{"compound": "orthorhombic CuGe", "space_group": "Pnma, orthorhombic", "method": "ML-r2SCAN meta-GGA", "α_V/3 at 300 K [×10⁻⁶ K⁻¹]": 17.3}